Values estimated by a neural network for possibly hypothetical materials (not calculations).

Q: What does ML-r2SCAN+rVV10 give for a Ni$_{3}$S$_{2}$(10$\bar{1}$1)/Ag$_{2}$ZnSnS$_{4}$(001) junction?
A: The interface dipole is 0.1 eV.

Q: What does ML-r2SCAN+rVV10 give for a Ge$_{2}$As$_{2}$Te$_{5}$(0001)/KNdS$_{2}$(0001) junction?
A: The interface dipole is 1.9 eV.

Task: estimate the ML-r2SCAN+rVV10 result for a KErS$_{2}$(10$\bar{1}$4)/Ge(110) junction, coincidence cell 2.
Answer: interface dipole -1.5 eV

Q: What does ML-r2SCAN+rVV10 give for a Cr(111)/Rb$_{2}$SnCl$_{6}$(111) junction?
A: The interface dipole is -0.2 eV.